Machine-learning estimates, not calculations

Formula  Case  Functional  Remark  Result
baddeleyite-type HfO2  vanadium interstitial next to a Cu dopant on a Hf site  ML-predicted DFT-HSE06  shallow levels aren't counted  (-/0) CTL above the VBM 3.37 eV
4H-SiC  F interstitial next to the Cr interstitial  ML-predicted DFT-HSE06  shallow levels aren't counted  (+/3+) CTL above the VBM 0.17 eV